Estimated by a model fitted to DFT

Calculations on the Fe-on-Hf substitution and one N atom in place of a host O atom on neighbouring sites in baddeleyite-type HfO2 with estimated HSE06 yield a complex binding energy, Fe_Hf(-1) + N_O(+2) → Fe_Hf–N_O(+1) of 1.47 eV.